melt-quenched amorphous GaAlON (34.3 at.% Ga, 9.7 at.% Al, 35.8 at.% O and 20.1 at.% N)
functional: ML-r2SCAN meta-GGA
remark: a learned potential made the glass
static dielectric constant: 11.6

GeSi2Y9 [Pmmn, #59]
functional: ML-r2SCAN meta-GGA
shear modulus G: 33.1 GPa

Ru [P6_3/mmc, #194], single zirconium impurity atom
functional: ML-r2SCAN meta-GGA
impurity solution energy relative to its pure element: -0.27 eV

strontium tantalum oxide (SrTa2O6) [C222_1, #20], O diffusion via vacancies, ion charge: -2, path: the easiest
functional: ML-HSE06 on a learned potential's paths
diffusion barrier: 0.91 eV